Within ML-HSE06 hybrid DFT, orthorhombic VNiH8Pb4F11 (space group Pnma, orthorhombic) is found to have a predicted energy band gap of 3.40 eV.